Machine-learning estimates, not calculations

Crystal & Method & Remark & W$_{sep}$ [J/m^2] \\
\hline
TiO$_{2}$(100) [P4$_{2}$/mnm]/MoSi2-type OsAl$_{2}$(101) interface & estimated r2SCAN+rVV10 & - & 1.79 \\
I4/mmm Ca4As2O(001) on I41/amd HfSiO4(110) & estimated r2SCAN+rVV10 & - & 0.6 \\
tetragonal CaHI(001)/cubic ThO$_{2}$(111) interface & estimated r2SCAN+rVV10 & - & 0.29 \\
orthorhombic Pt$_{3}$Ge$_{2}$(001)/tetragonal PdHg(110) interface & estimated r2SCAN+rVV10 & - & 1.72 \\
tetragonal ZrSiS(001)/ε-ZnO$_{2}$H$_{2}$(001) interface & estimated r2SCAN+rVV10 & this method failed a lab check: work of separation & 0.82 \\
tetragonal Cu$_{2}$HgGeS$_{4}$(103)/stannite-type Ag$_{2}$ZnSnS$_{4}$(103) interface & estimated r2SCAN+rVV10 & - & 0.96 \\
Pd(001) on TiSi-ended Ti5Si3(10−11) (Mn5Si3 structure) & estimated r2SCAN+rVV10 & this method has passed no lab check, and failed one on pairs that react & 4.59 \\
I4/mmm Sr2TiO4(001) on P4/nmm LaCuOSe(102) & estimated r2SCAN+rVV10 & - & 1.03 \\